Crystal; Symmetry; Functional; Effective mass (holes) [m_0]
H30C31S2N2O3; P21, No. 4; ML-r2SCAN+rVV10; 13.2
Rb2TlZnCl5; I4/mcm, No. 140; ML-r2SCAN+rVV10; 1.82